Predictions of a model fitted to DFT:

With ML-DFT-r2SCAN, we obtain for Al$_{7}$TaHf$_{7}$B$_{19}$ in P-62m, #189 an energy of formation of -0.7 eV/atom.